Estimated by a model fitted to DFT

Task: estimate the estimated r2SCAN+rVV10 result for V (110) on a B-terminated TiB₂ (0001) substrate (remark: this method has passed no lab check, and failed one on pairs that react).
Answer: work of separation 7.15 J/m²

Q: What does estimated r2SCAN+rVV10 give for TiC (100)/Xe (111) (remark: this method failed a lab check: work of separation)?
A: The work of separation is 0.18 J/m².

Task: estimate the estimated r2SCAN+rVV10 result for Pm-3m SmRh(100) on P63/mmc Re(10-11).
Answer: work of separation 4.7 J/m²

Task: estimate the estimated r2SCAN+rVV10 result for HfN (100)/CaWO₄ (001) (remark: this method failed a lab check: work of separation).
Answer: work of separation 1.74 J/m²

Task: estimate the estimated r2SCAN+rVV10 result for TiAlN₂ (001) [rock salt (100)]/In (110).
Answer: work of separation 1.29 J/m²

Task: estimate the estimated r2SCAN+rVV10 result for FePt (101)/ThNi₂ (101̄0).
Answer: work of separation 3.77 J/m²

Q: What does estimated r2SCAN+rVV10 give for Co (0001) on a N-terminated tungsten carbide-type TaN (0001) substrate (remark: this method has passed no lab check, and failed one on pairs that react)?
A: The work of separation is 3.7 J/m².

Q: What does estimated r2SCAN+rVV10 give for Ag (110)/Ge₂Sb₂Te₅ (0001) (remark: this method failed a lab check: work of separation)?
A: The work of separation is 0.88 J/m².

Task: estimate the estimated r2SCAN+rVV10 result for Li (110) on an YB₂ (101̄1) substrate (remark: this method has passed no lab check, and failed one on pairs that react).
Answer: work of separation 1.69 J/m²

Task: estimate the estimated r2SCAN+rVV10 result for Pd₂B (010)/Mg (101̄0).
Answer: work of separation 2.54 J/m²

Q: What does estimated r2SCAN+rVV10 give for CuZn(110) on Si-ended La2SiO5(010) (X1 oxyorthosilicate structure) (remark: this method failed a lab check: a work of adhesion's change between two substrates)?
A: The work of separation is 0.75 J/m².

Q: What does estimated r2SCAN+rVV10 give for cubic TaN (100)/CdAs₂O₆ (101̄0) (remark: this method failed a lab check: work of separation)?
A: The work of separation is 3.61 J/m².